formula, space group, functional, bulk elastic modulus [GPa]
Rh3Pt9Ru4Zn16, "P21, monoclinic", ML-r²SCAN, 194
Ni2In3Se2, "C2/m, monoclinic", ML-r2SCAN+rVV10, 57
U5Ta5Ni12Pd18, P4mm, ML-r²SCAN, 182
Cu3SrGeTc3O12, "Pmma, orthorhombic", ML-r2SCAN+U, 213
Pb3NiTi5, "P63/mcm, hexagonal", ML-r²SCAN, 110
In7OsAs8S32, C2, ML-r²SCAN, 17
AlGaSiOsW2, "P3m1, trigonal", ML-r²SCAN, 227
Li11IrGa4, P-43m, ML-r²SCAN, 36
Au5Cu4, "I4/mmm, tetragonal", ML-r²SCAN, 155
Fe2Co2NiSiGa2, "P-4m2, tetragonal", ML-r²SCAN, 186
NbSr3P3O, "Pnma, orthorhombic", ML-r2SCAN+rVV10, 52
AlMg2LiO4, "Cmmm, orthorhombic", ML-r2SCAN+rVV10, 173